Estimated by a model fitted to DFT

Calculations on Sn at a site normally held by La paired with Cu occupying one La site at nearest-neighbour distance in rhombohedral LaAlO3 with ML-HSE06 yield an energy gain upon Cu_La(-2) + Sn_La(-1) → Cu_La–Sn_La(-3) of 0.18 eV.